Estimated by a model fitted to DFT

[ML-estimated r²SCAN+rVV10] Ga(111) deposited on Cd(0001): work per unit area to separate the interface into two free surfaces = 1.12 J/m^2
[ML-estimated r²SCAN+rVV10] TaN(101̄0) (P6̄m2) deposited on NdSe(100): work per unit area to separate the interface into two free surfaces = 2.03 J/m^2
[ML-estimated r²SCAN+rVV10] V₈N(110) deposited on SiC(100) (F4̄3m) (remark: this method failed a lab check: work of separation): work per unit area to separate the interface into two free surfaces = 6.33 J/m^2
[ML-estimated r²SCAN+rVV10] P213 CoSi(110) on Im-3m Nb(100): work per unit area to separate the interface into two free surfaces = 4.26 J/m^2
[ML-estimated r²SCAN+rVV10] V₃B₄(001) deposited on UO₃(100) (remark: this method failed a lab check: work of separation): work per unit area to separate the interface into two free surfaces = 3.39 J/m^2
[ML-estimated r²SCAN+rVV10] Pb(111)/MoSi₂(110) (remark: this method has passed no lab check, and failed one on pairs that react): reversible work per unit area to separate the interface into two free surfaces = 1.45 J/m^2
[ML-estimated r²SCAN+rVV10] Pnma Fe3C(010) on P4/mmm PdHg(101): work per unit area to separate the interface into two free surfaces = 3.09 J/m^2
[ML-estimated r²SCAN+rVV10] Cu(111) deposited on AcH₂(111): work per unit area to separate the interface into two free surfaces = 2.01 J/m^2
[ML-estimated r²SCAN+rVV10] Ni₃Ge(111) deposited on PdTe(0001): work per unit area to separate the interface into two free surfaces = 2.44 J/m^2
[ML-estimated r²SCAN+rVV10] Sr₃V₂O₈(0001) deposited on LaCuOS(001): work per unit area to separate the interface into two free surfaces = 1 J/m^2
[ML-estimated r²SCAN+rVV10] P41212 Ti5Si4(001) on P4/nmm AcOCl(001) (remark: this method failed a lab check: work of separation): work per unit area to separate the interface into two free surfaces = 0.59 J/m^2
[ML-estimated r²SCAN+rVV10] Tm(101̄0) deposited on BaAg₅(101̄0): work per unit area to separate the interface into two free surfaces = 2.28 J/m^2
[ML-estimated r²SCAN+rVV10] InPO₄(001) deposited on Bi₂SiO₅(110): work per unit area to separate the interface into two free surfaces = 1.42 J/m^2
[ML-estimated r²SCAN+rVV10] HfSiS(001) deposited on ZrGeO₄(001) (remark: this method failed a lab check: work of separation): work per unit area to separate the interface into two free surfaces = 1.43 J/m^2
[ML-estimated r²SCAN+rVV10] Pm-3n V3Si(100) on R-3m NaYS2(0001) (remark: this method failed a lab check: work of separation): work per unit area to separate the interface into two free surfaces = 0.87 J/m^2
[ML-estimated r²SCAN+rVV10] NiAl(110) on CaO(001) (rock salt structure) (remark: this method failed a lab check: a work of adhesion's change between two substrates): reversible work per unit area to separate the interface into two free surfaces = 0.98 J/m^2
[ML-estimated r²SCAN+rVV10] LuPd(110) deposited on Ni₃Si(110): work per unit area to separate the interface into two free surfaces = 4.38 J/m^2
[ML-estimated r²SCAN+rVV10] Nb₅N₆(0001) deposited on AlTi₄N₃(0001): work per unit area to separate the interface into two free surfaces = 2.39 J/m^2
[ML-estimated r²SCAN+rVV10] NbAs(001) deposited on NiAs(101̄1): work per unit area to separate the interface into two free surfaces = 3.81 J/m^2
[ML-estimated r²SCAN+rVV10] MoB₂(101̄1) deposited on NbSe₂(0001): work per unit area to separate the interface into two free surfaces = 2.04 J/m^2
[ML-estimated r²SCAN+rVV10] Pm-3m LaPb3(100) on Pca21 ZrO2(100) (remark: this method failed a lab check: work of separation): work per unit area to separate the interface into two free surfaces = 1.31 J/m^2
[ML-estimated r²SCAN+rVV10] Ga(001) deposited on V₂AlC(0001): work per unit area to separate the interface into two free surfaces = 3.78 J/m^2
[ML-estimated r²SCAN+rVV10] I4/mmm In(101) on Cmcm Zr3AlN(001): work per unit area to separate the interface into two free surfaces = 2.28 J/m^2
[ML-estimated r²SCAN+rVV10] R-3m GaGeTe(0001) on F-43m BAs(111)B: work per unit area to separate the interface into two free surfaces = 0.32 J/m^2